# A fitted model's guesses for known or invented materials

[ML-r2SCAN meta-GGA] Au3Nb on amorphous HfO2 (remark: a learned potential made the glass; this method failed a lab check): effective work function = 4.5 eV
[ML-r2SCAN meta-GGA] interface between Mn3Co and amorphous HfO2 (remark: a learned potential made the glass; this method failed a lab check): effective work function = 4.1 eV
[ML-r2SCAN meta-GGA] interface between largely disordered Cd3Al and amorphous HfSiO4, with 4.5 O/nm² at the interface (remark: a learned potential made the glass; this method failed a lab check): effective work function = 4.5 eV
[ML-r2SCAN meta-GGA] interface between Re3Zr and amorphous ZrO2 (remark: a learned potential made the glass; this method failed a lab check): effective work function = 3.9 eV
[ML-r2SCAN meta-GGA] interface between Sr3Ir and amorphous HfO2, with 2 O/nm² at the interface (remark: a learned potential made the glass; this method failed a lab check): effective work function = 3.3 eV
[ML-r2SCAN meta-GGA] crystalline IrZn on amorphous Al2O3 with 2 O/nm² between them (remark: a learned potential made the glass; this method failed a lab check): effective work function = 5.1 eV
[ML-r2SCAN meta-GGA] interface between Sb3Sr and amorphous ZrO2, with 4.5 O/nm² at the interface (remark: a learned potential made the glass; this method failed a lab check): effective work function = 4.4 eV
[ML-r2SCAN meta-GGA] interface between crystalline Ni3Ti and amorphous HfO2, with 7 O/nm² at the interface (remark: a learned potential made the glass; this method failed a lab check): effective work function = 4.5 eV
[ML-r2SCAN meta-GGA] crystalline HfTi on amorphous SiO2 (remark: a learned potential made the glass; this method failed a lab check): effective work function = 3.6 eV
[ML-r2SCAN meta-GGA] interface between Fe3V and amorphous ZrO2 (remark: a learned potential made the glass; this method failed a lab check): effective work function = 4.2 eV
[ML-r2SCAN meta-GGA] interface between crystalline OsPt and amorphous Al2O3 (remark: a learned potential made the glass; this method failed a lab check): effective work function = 5.4 eV
[ML-r2SCAN meta-GGA] W3Cr on amorphous HfO2 with 2 O/nm² between them (remark: a learned potential made the glass; this method failed a lab check): effective work function = 4.0 eV
[ML-r2SCAN meta-GGA] crystalline Cr3Re on amorphous Al2O3 (remark: a learned potential made the glass; this method failed a lab check): effective work function = 4.4 eV
[ML-r2SCAN meta-GGA] interface between crystalline NiCu and amorphous ZrO2 (remark: a learned potential made the glass; this method failed a lab check): effective work function = 4.5 eV
[ML-r2SCAN meta-GGA] interface between Al3Mo and amorphous ZrO2 (remark: a learned potential made the glass; this method failed a lab check): effective work function = 3.7 eV
[ML-r2SCAN meta-GGA] crystalline NbTaN2 on amorphous HfO2 with 2 O/nm² between them (remark: a learned potential made the glass; this method failed a lab check): effective work function = 4.2 eV